Surrogate-model predictions

- Fm-3m Ag(100) on C2/c BeP2(110): ML-r²SCAN+rVV10 (remark: this method failed a lab check: work of separation) work of separation 1.11 J/m²
- hexagonal TiB2 (0001) deposited on orthorhombic Ag2SO4 (001): ML-r²SCAN+rVV10 (remark: this method failed a lab check: work of separation) work of separation 3.19 J/m²